Estimates, from a fitted model

Li₂Yb₃Bi₃P₈O₃₀ features an ML-estimated bandgap of 3.79 eV.
Figure 3. Structure of Cd0.06In0.93Te0.07As0.94, whose ML-estimated band gap is 0.06 eV.